AlAs0.25P0.6875Sb0.0625/ZnS1−xSex (x = 0.625) interface, (110) orientation, at the in-plane lattice constant of Ge
functional: ML-HSE06 + SOC
remark: this method failed a lab check
electron barrier from the first layer into the second: -0.03 eV

In0.125Al0.375Ga0.5N/GaN interface, (10−10) orientation, at the in-plane lattice constant of ZnO
functional: ML-HSE06 + SOC
remark: this method failed a lab check
electron barrier from the first layer into the second: -0.06 eV

In0.0625Al0.6875Ga0.25N/In0.1875Al0.3125Ga0.5N interface, (0001) orientation, at the in-plane lattice constant of GaN
functional: ML-HSE06 + SOC
remark: this method failed a lab check
electron barrier from the first layer into the second: -0.78 eV

Si0.625Ge0.375/GaAs0.0625P0.4375Sb0.5 on GaAs(001)
functional: ML-HSE06 + SOC
remark: this method failed a lab check
electron barrier from the first layer into the second: 0.58 eV

InxGa1−xAs (x = 0.875)/In0.25Al0.75As0.4375Sb0.5625 interface, (001) orientation, at the in-plane lattice constant of In0.25Al0.75Sb
functional: ML-HSE06 + SOC
remark: this method failed a lab check
electron barrier from the first layer into the second: 1.18 eV

CdxZn1−xO (x = 0.25)/GaN interface, (0001) orientation, at the in-plane lattice constant of GaAs
functional: ML-HSE06 + SOC
remark: this method failed a lab check
electron barrier from the first layer into the second: 0.85 eV

ZnxMg1−xS (x = 0.0625)/GaSb interface, (110) orientation, at the in-plane lattice constant of Cd0.25Mg0.75Se
functional: ML-HSE06 + SOC
remark: this method failed a lab check
electron barrier from the first layer into the second: -0.03 eV

In0.75Al0.1875Ga0.0625As0.9375Sb0.0625/HgxMg1−xSe (x = 0.125) interface, (001) orientation, at the in-plane lattice constant of GaSb
functional: ML-HSE06 + SOC
remark: this method failed a lab check
electron barrier from the first layer into the second: 0.69 eV